## ScBe3AlC3 (space group R3m), (0001) surface
ML-r2SCAN results
surface energy: 1.75 J/m²

## AlWSi (space group Fdd2, no. 43), (111) face
ML-r2SCAN results
surface energy: 2.22 J/m²

## Pr4SbTe7Au4 (space group Cmmm), (010) surface
ML-r2SCAN+rVV10 results
surface energy: 0.51 J/m²

## Mo$_7$MnS$_{16}$ (space group Amm2, no. 38), (100) face
ML-r2SCAN+rVV10 results
surface energy: 0.20 J/m²